Output of a DFT surrogate for known or invented materials (not calculations)

With ML-HSE06, we obtain for Cs2Lu2Fe2Se3S3 [Cmcm] a predicted band gap Eg of 1.88 eV.